Rough figures, taken from calculations and perturbed at random.

We report the approximate HSE06 binding energy (positive if they attract) (between neutral defects) for the H-vacancy pair (H_i–Va_Zn) in OZn as about 3.84 eV.
Checked the approximate r2SCAN segregation energy (from the interior of InP) for Sb_As or Sb_P at the In0.5Al0.5As/InP(001) interface (1.43×10¹⁴/cm²) and got -0.02 eV.
In this work, the electron barrier from the lower sheet into the upper for monolayer InOCl stacked on monolayer BiOCl at the approximate r2SCAN+rVV10 with HSE06 band edges level is about 0.2 eV.
In the approximate HSE06 description of interstitial bromine at the interface of germanium grown on (111)-oriented silicon (1.95×10¹⁴/cm²) (remark: another sort of site lies lower), the partition energy (inside Ge less inside Si) is -0.50 eV.
According to approximate r2SCAN, the lowest energy found relative to the nearest pair (charge 0, 4.81 Å apart) for the Y-F pair (YHf–FO) in ordered Hf0.5Zr0.5O2 (Pc, no. 7, chemically ordered alloy) equals 0.24 eV.
